Estimates for ideal, clean interfaces

Im-3m Ta(100) on P4/mmm MnIr(101); ML-estimated r2SCAN+rVV10; interfacial work of separation 4.45 J/m^2
P-3m1 Ti2O(01-11) on Fm-3m Al(111); ML-estimated r2SCAN+rVV10; interfacial work of separation 2.52 J/m^2
Tb(10-11) with a Ni₃C(10-14) overlayer; ML-estimated r2SCAN+rVV10; interfacial work of separation 4.44 J/m^2
VB(001) with an Ir₂Si(100) overlayer; ML-estimated r2SCAN+rVV10; interfacial work of separation 5.2 J/m^2
NiAs(10-11) with a Lu(10-11) overlayer; ML-estimated r2SCAN+rVV10; interfacial work of separation 3.87 J/m^2
PdGa(100) with a V(100) overlayer; ML-estimated r2SCAN+rVV10; interfacial work of separation 3.51 J/m^2
TaGe₂(10-10) with a Mo₃Al₂C(110) overlayer; ML-estimated r2SCAN+rVV10; interfacial work of separation 3.53 J/m^2
K₂Te(110) with a CdCN₂(11-20) overlayer; ML-estimated r2SCAN+rVV10; interfacial work of separation 0.81 J/m^2
Gd₂Ti₂O₇(100) with a SiO₂(001) (I-42d) overlayer; ML-estimated r2SCAN+rVV10; interfacial work of separation 2.06 J/m^2
ScSb(100) with a NdS(100) overlayer; ML-estimated r2SCAN+rVV10; interfacial work of separation 1.42 J/m^2
P-6m2 WC(10-11) on P63/mmc La(0001); ML-estimated r2SCAN+rVV10; interfacial work of separation 3.18 J/m^2
I41md TaAs(001) on P-31m CaSb2O6(10-12); ML-estimated r2SCAN+rVV10 (remark: this method failed a lab check: work of separation); interfacial work of separation 2.89 J/m^2